## Zr(0001)/MnP-type NiGe(111) stack
ML-r²SCAN+rVV10 results
remark: this method failed a lab check
work of separation: 3.75 J/m²

## Hf(0001)/cubic perovskite-type KTaO3(110) stack
ML-r²SCAN+rVV10 results
remark: this method failed a lab check
work of separation: 2.20 J/m²

## Cu3Au(111)/Ti-terminated tetragonal perovskite-type PbTiO3(100) stack
ML-r²SCAN+rVV10 results
remark: this method failed a lab check
work of separation: 1.05 J/m²

## Li(110)/β-NaFeO2-type LiGaO2(010) stack
ML-r²SCAN+rVV10 results
remark: this method failed a lab check
work of separation: 1.77 J/m²

## Zn(0001) on C(0001) (graphite structure)
ML-r²SCAN+rVV10 results
remark: this method failed a lab check
work of separation: 0.40 J/m²

## Ba(110)/β-YF3-type YF3(111) stack
ML-r²SCAN+rVV10 results
remark: this method failed a lab check
work of separation: 0.73 J/m²

## Na(110)/Si-terminated W5Si3-type W5Si3(110) stack
ML-r²SCAN+rVV10 results
remark: this method failed a lab check
work of separation: 1.39 J/m²

## Pt(111)/Co2Si-type Ni2Si(210) stack
ML-r²SCAN+rVV10 results
remark: this method failed a lab check
work of separation: 4.15 J/m²

## CuPd(110)/rutile-type MgF2(110) stack
ML-r²SCAN+rVV10 results
remark: this method failed a lab check
work of separation: 0.60 J/m²

## Cu3Au(111)/fluorite-type CoSi2(111) stack
ML-r²SCAN+rVV10 results
remark: this method failed a lab check
work of separation: 3.00 J/m²

## Re(0001)/anti-rutile-type Ti2N(111) stack
ML-r²SCAN+rVV10 results
remark: this method failed a lab check
work of separation: 3.87 J/m²

## Pt(111) on VB(111) (CrB structure)
ML-r²SCAN+rVV10 results
remark: this method failed a lab check
work of separation: 4.81 J/m²

## NiAl(110)/monazite-type LaPO4(010) stack
ML-r²SCAN+rVV10 results
remark: this method failed a lab check
work of separation: 0.58 J/m²

## Na(110)/GeO2(100) (rutile type) stack
ML-r²SCAN+rVV10 results
remark: this method failed a lab check
work of separation: 1.42 J/m²

## CuZn(110)/SiO2(001) (α-cristobalite type) stack
ML-r²SCAN+rVV10 results
remark: this method failed a lab check
work of separation: 1.56 J/m²

## Ag(111)/MnP-type IrSi(010) stack
ML-r²SCAN+rVV10 results
remark: this method failed a lab check
work of separation: 2.54 J/m²

## Fe(110)/rock salt-type TaC(110) stack
ML-r²SCAN+rVV10 results
remark: this method failed a lab check
work of separation: 4.75 J/m²

## RuAl(110)/MoN-terminated δ-MoN-type MoN(11−20) stack
ML-r²SCAN+rVV10 results
remark: this method failed a lab check
work of separation: 3.83 J/m²

## NiAl(110)/sinoite-type Si2N2O(110) stack
ML-r²SCAN+rVV10 results
remark: this method failed a lab check
work of separation: 1.73 J/m²

## Co(0001)/anti-CdI2-type Nb2C(01−12) stack
ML-r²SCAN+rVV10 results
remark: this method failed a lab check
work of separation: 3.69 J/m²

## Ba(110)/ilmenite-type ZnTiO3(10−14) stack
ML-r²SCAN+rVV10 results
remark: this method failed a lab check
work of separation: 1.65 J/m²

## NiAl(110)/FeSi-type RhSi(110) stack
ML-r²SCAN+rVV10 results
remark: this method failed a lab check
work of separation: 2.85 J/m²

## In(101)/X2 oxyorthosilicate-type Y2SiO5(001) stack
ML-r²SCAN+rVV10 results
remark: this method failed a lab check
work of separation: 0.73 J/m²

## Bi(0001)/Ta-terminated ε-Fe2N-type Ta2N(0001) stack
ML-r²SCAN+rVV10 results
remark: this method failed a lab check
work of separation: 1.98 J/m²

## TiN(001) on MgWO4(010) (wolframite structure)
ML-r²SCAN+rVV10 results
remark: this method failed a lab check
work of separation: 0.81 J/m²

## Pb(111) on YAlO3(010) (orthorhombic perovskite structure)
ML-r²SCAN+rVV10 results
remark: this method failed a lab check
work of separation: 1.20 J/m²

## Rh(001)/C49-type ZrSi2(001) stack
ML-r²SCAN+rVV10 results
remark: this method failed a lab check
work of separation: 5.22 J/m²

## Ir(001)/anti-anatase-type Mo2N(100) stack
ML-r²SCAN+rVV10 results
remark: this method failed a lab check
work of separation: 4.82 J/m²

## RuAl(110)/Ca-terminated orthorhombic perovskite-type CaZrO3(010) stack
ML-r²SCAN+rVV10 results
remark: this method failed a lab check
work of separation: 1.22 J/m²

## NiAl(110)/ilmenite-type ZnTiO3(0001) stack
ML-r²SCAN+rVV10 results
remark: this method failed a lab check
work of separation: 1.22 J/m²

## Os(0001)/α-MoB-type WB(110) stack
ML-r²SCAN+rVV10 results
remark: this method failed a lab check
work of separation: 4.79 J/m²

## Pd(111)/wurtzite-type GaN(10−10) stack
ML-r²SCAN+rVV10 results
remark: this method failed a lab check
work of separation: 2.38 J/m²